Rough figures, taken from calculations and perturbed at random

monoclinic HfO2, barium on the hafnium site paired with tin in place of one hafnium atom by approximate HSE06 (remark: the host may rearrange around Ba_Hf–Sn_Hf(+1); a lower state of Ba_Hf–Sn_Hf(+1) may be missing; the host may rearrange around Ba_Hf(+1); a lower state of Ba_Hf(+1) may be missing) → binding energy evaluated at the host's own trapped hole's level 0.74 eV